1. ML PbI2 contacted by Pd (110): ML-r2SCAN+rVV10 with HSE06 band edges (remark: this method failed a lab check) Schottky barrier height for electrons 0.88 eV
2. ML MoSe2 contacted by Pd (111): ML-r2SCAN+rVV10 with HSE06 band edges (remark: this method failed a lab check) Schottky barrier height for electrons 1.01 eV
3. ML GeS contacted by HfTe2: ML-r2SCAN+rVV10 with HSE06 band edges (remark: this method failed a lab check) Schottky barrier height for electrons 1.72 eV
4. ML MoSSe (S side down) contacted by Ti (0001): ML-r2SCAN+rVV10 with HSE06 band edges (remark: this method failed a lab check) Schottky barrier height for electrons 0.80 eV
5. ML phosphorene contacted by Bi (0001): ML-r2SCAN+rVV10 with HSE06 band edges (remark: this method failed a lab check) Schottky barrier height for electrons 0.48 eV
6. monolayer PtTe2 on Zr(0001): ML-r2SCAN+rVV10 with HSE06 band edges (remark: this method failed a lab check) Schottky barrier height for electrons 1.00 eV
7. ML BiOI contacted by Td-WTe2: ML-r2SCAN+rVV10 with HSE06 band edges (remark: this method failed a lab check) Schottky barrier height for electrons -0.10 eV
8. ML MoTe2 contacted by NiSi2 (110): ML-r2SCAN+rVV10 with HSE06 band edges (remark: this method failed a lab check) Schottky barrier height for electrons 0.81 eV
9. ML SnSe contacted by Ni (100): ML-r2SCAN+rVV10 with HSE06 band edges (remark: this method failed a lab check) Schottky barrier height for electrons 0.52 eV
10. ML α-In2Se3 (tetrahedral In down) contacted by Sn (100): ML-r2SCAN+rVV10 with HSE06 band edges (remark: this method failed a lab check) Schottky barrier height for electrons 0.28 eV
11. ML MoSSe (Se side down) contacted by Cd (10-10): ML-r2SCAN+rVV10 with HSE06 band edges (remark: this method failed a lab check) Schottky barrier height for electrons 0.68 eV
12. ML MoSSe (Se side down) contacted by PdTe2: ML-r2SCAN+rVV10 with HSE06 band edges (remark: this method failed a lab check) Schottky barrier height for electrons 1.09 eV
13. ML WSi2N4 contacted by Hf (10-10): ML-r2SCAN+rVV10 with HSE06 band edges (remark: this method failed a lab check) Schottky barrier height for electrons 0.28 eV
14. ML Bi2Te3 contacted by AuAl2 (111): ML-r2SCAN+rVV10 with HSE06 band edges (remark: this method failed a lab check) Schottky barrier height for electrons -0.87 eV
15. ML WSe2 contacted by VN (100): ML-r2SCAN+rVV10 with HSE06 band edges (remark: this method failed a lab check) Schottky barrier height for electrons 0.43 eV
16. ML Bi2Se3 contacted by Mg (0001): ML-r2SCAN+rVV10 with HSE06 band edges (remark: this method failed a lab check) Schottky barrier height for electrons -0.87 eV
17. monolayer GeS on VTe2: ML-r2SCAN+rVV10 with HSE06 band edges (remark: this method failed a lab check) Schottky barrier height for electrons 1.67 eV
18. ML GaS contacted by Al (100): ML-r2SCAN+rVV10 with HSE06 band edges (remark: this method failed a lab check) Schottky barrier height for electrons 0.84 eV
19. ML PtS2 contacted by TiC (100): ML-r2SCAN+rVV10 with HSE06 band edges (remark: this method failed a lab check) Schottky barrier height for electrons 0.72 eV
20. ML BiOCl contacted by Au (100): ML-r2SCAN+rVV10 with HSE06 band edges (remark: this method failed a lab check) Schottky barrier height for electrons 0.00 eV
21. ML WSe2 contacted by Zr (0001): ML-r2SCAN+rVV10 with HSE06 band edges (remark: this method failed a lab check) Schottky barrier height for electrons 0.68 eV
22. monolayer Bi2Te3 on Co(10-10): ML-r2SCAN+rVV10 with HSE06 band edges (remark: this method failed a lab check) Schottky barrier height for electrons -0.70 eV
23. monolayer BiOBr on PtTe: ML-r2SCAN+rVV10 with HSE06 band edges (remark: this method failed a lab check) Schottky barrier height for electrons -0.04 eV
24. monolayer WSe2 on PtTe: ML-r2SCAN+rVV10 with HSE06 band edges (remark: this method failed a lab check) Schottky barrier height for electrons 1.25 eV
25. ML TiS3 contacted by VSe2: ML-r2SCAN+rVV10 with HSE06 band edges (remark: this method failed a lab check) Schottky barrier height for electrons 0.55 eV
26. ML SnO contacted by Mg (0001): ML-r2SCAN+rVV10 with HSE06 band edges (remark: this method failed a lab check) Schottky barrier height for electrons 1.48 eV
27. ML HfSe2 contacted by TiN (100): ML-r2SCAN+rVV10 with HSE06 band edges (remark: this method failed a lab check) Schottky barrier height for electrons 0.14 eV
28. ML SnSe2 contacted by TaN (100): ML-r2SCAN+rVV10 with HSE06 band edges (remark: this method failed a lab check) Schottky barrier height for electrons 0.06 eV
29. ML GeS contacted by Zn (10-10): ML-r2SCAN+rVV10 with HSE06 band edges (remark: this method failed a lab check) Schottky barrier height for electrons 0.94 eV
30. ML ZrS3 contacted by Os (10-10): ML-r2SCAN+rVV10 with HSE06 band edges (remark: this method failed a lab check) Schottky barrier height for electrons 0.19 eV
31. ML PtSe2 contacted by Ag (111): ML-r2SCAN+rVV10 with HSE06 band edges (remark: this method failed a lab check) Schottky barrier height for electrons 0.73 eV
32. ML antimonene contacted by Pt (110): ML-r2SCAN+rVV10 with HSE06 band edges (remark: this method failed a lab check) Schottky barrier height for electrons 0.96 eV